Estimates, from a fitted model

LiClO3 (lithium chlorate) is known to have a room-temperature ML-estimated refractive index of 1.5.
Ba2Na1.824MnCu0.03Se2I2 (I4/mmm) is known to have a room-temperature ML-estimated refractive index of 2.1.